Estimated by a model fitted to DFT

When I migration by the vacancy mechanism in AlAs [F-43m] (zinc-blende, on As's site, paired with a vacancy of As, charge -2) is calculated with ML-estimated r²SCAN, the migration barrier is 3.01 eV.